Estimates, from a fitted model

# ML-estimated high-frequency dielectric constant; ML-estimated fundamental gap [eV]; ML-estimated bulk modulus B [GPa]; ML-estimated hardness [HV]; ML-estimated atomic volume Ω [Å³]
V2O4.8S0.2 is 4.72 1.38 80 625 12.4
RbB3H8N6 is 2.70 4.69 26 260 9.8
cubic silver hydride [Fm-3m] is 7.7 2.00 57 120 11.2
AlO is 3.86 3.61 130 1000 12.2
lithium chromium chloride (Li2CrCl5) is 3.25 2.59 23 150 20
MnBi0.22Sb1.78Te4 is 30.0 0.17 30 80 30
TlI3 is 7.3 1.46 10 42 41
BaLu2As6S13 is 7.5 1.79 30 150 24
Fe0.25Mg0.75Cr2S4 is 7.8 1.38 80 420 18.5
zinc gallium aluminum oxide (ZnGa1.8Al0.2O4) is 3.51 4.70 200 1200 10.3
LiGe0.95P0.05 is 12.3 1.07 42 340 17.7
Ag4Zn12S17Pd3 is 6.2 1.94 71 250 19.8
Ge0.5Sb0.5 is 19.3 0.63 41 110 26
Li1.8Ag0.2O is 3.12 4.35 78 400 9.1
AlSb0.05As0.95 is 8.3 2.03 74 584 23
copper(II) iodide is 6.9 1.48 18 80 32